compound  space group  method  σ_abs/V for a small spherical nanoparticle in water at λ = 700–1350 nm [μm²/μm³]
Sr2Au3RuIn4  P-4m2  ML-DFT-r2SCAN  4.68
SrAu3Ga2  Immm  ML-DFT-r2SCAN  4.38
Y3RhSr3Sn2  P-62m  ML-DFT-r2SCAN  6.48
Mn11Zn  P2/m  ML-DFT-r2SCAN  6.71